Estimated by a model fitted to DFT

crystal, symmetry, case, functional, remark, result
m-HfO₂, -, Cuᵢ–Hᵢ pair, ML-estimated HSE06 hybrid DFT, shallow levels aren't counted, transition level above valence band (+3/+2) 2.06 eV
HfZrO4, Pc, "Cd on Zr's site next to Ti on Hf's site, an ordered alloy", ML-HSE06 hybrid DFT, shallow levels aren't counted, transition level above valence band (-2/-3) 4.11 eV
zircon-type HfSiO₄, -, C_Hf–Mnᵢ pair, estimated HSE06 hybrid DFT, -, binding energy (positive if they attract) (C_Hf(-1) + Mn_i(0) → C_Hf–Mn_i(-1)) 4.03 eV
Al₂O₃, "C2/m, no. 12", "interstitial copper (Cuᵢ) diffusion, θ-phase, 2+ charge state", ML-predicted HSE06 hybrid DFT, -, migration barrier 0.27 eV